Machine-learning estimates for materials that may not exist:

When an interstitial Cl atom in Bi2O2Te [I4/mmm] is calculated with an ML model of the study of a defect (r2SCAN, against HSE06's band edges) (remark: further charges may be stable), the defect formation energy at mid-gap under the most favorable growth conditions is 2.60 eV.
We ran an ML model of the study of a defect (r2SCAN, against HSE06's band edges) on an interstitial H atom in Co2O3 [C2/m] (remark: further charges may be stable) and found that its defect formation energy at mid-gap under the most favorable growth conditions is 0.52 eV.
We ran ML-r2SCAN+rVV10 with HSE06 band edges on a Se-on-Zn antisite defect in ordered Mg0.5Zn0.5Se [I-42d] (in the growth limit that most favours this defect) (remark: further charges may be stable) and found that its defect formation energy E^f for a mid-gap Fermi level is 1.74 eV.
We ran ML-r2SCAN+rVV10 with HSE06 band edges on an O-on-Te substitution in SiTe3Tl [P-31m] (in the growth limit that most favours this defect) (remark: further charges may be stable) and found that its defect formation energy E^f for a mid-gap Fermi level is 2.10 eV.
We ran ML-r2SCAN with HSE06 band edges on a Ge-on-Y substitution in O36Os6Sb5Y10 [R-3] (in the growth limit that most favours this defect) (remark: further charges may be stable) and found that its defect formation energy E^f for a mid-gap Fermi level is 1.69 eV.
We ran an ML model of the study of a defect (r2SCAN, against HSE06's band edges) on an interstitial H atom in O7Sc2Si2 [Fd-3m] (remark: further charges may be stable) and found that its defect formation energy at mid-gap under the most favorable growth conditions is 1.81 eV.
We ran ML-r2SCAN+rVV10 with HSE06 band edges on an interstitial H atom in AgBaTe3Y [Cmcm] (in the growth limit that most favours this defect) (remark: further charges may be stable) and found that its defect formation energy E^f for a mid-gap Fermi level is 1.95 eV.
We ran ML-r2SCAN with HSE06 band edges on a S-on-F substitution in F6LiTa [R-3] (in the growth limit that most favours this defect) (remark: further charges may be stable) and found that its defect formation energy E^f for a mid-gap Fermi level is 2.21 eV.